Estimated by a model fitted to DFT

monoclinic HfO2, Na at a Hf site beside a Na_Hf substitution by ML-predicted HSE06 (remark: shallow levels aren't counted) → E(0/-1) − E_VBM 0.88 eV
zinc-blende CdTe, substitutional Li on the Cd site in the first coordination shell of the Li-on-Cd substitution by ML-HSE06 → binding energy of the neutral pair -0.12 eV
zinc-blende ZnS, interstitial H next to the C interstitial by estimated HSE06 → binding energy with the Fermi level at the valence band's top -0.59 eV
silicon, vanadium interstitial defect adjacent to a substitutional Te impurity by estimated HSE06 → binding energy of the complex (Te_{Si}¹⁺ + vanadiumᵢ⁰ -> (Te_{Si}-vanadiumᵢ)¹⁺, > 0 is attractive) 1.02 eV
cubic diamond (carbon), substitutional N next to a vanadium interstitial defect by ML-HSE06 hybrid DFT (remark: shallow levels aren't counted) → trap level E_t − E_v (+1/0) 2.96 eV
wurtzite AlN (space group P63mc), Cl-on-N substitution immediately neighbouring an interstitial Al atom by ML-estimated HSE06 → pair binding energy at total charge -1 1.36 eV
BN (space group F-43m), Ca at a site normally held by B directly beside La at a site normally held by B by surrogate HSE06 → charge-neutral pair binding energy 1.26 eV
zinc-blende SiGe (space group F-43m), substitutional phosphorus on the silicon sublattice paired with a N_i interstitial, an ordered alloy by ML-estimated HSE06 → binding energy when E_F lies at mid-gap 0.71 eV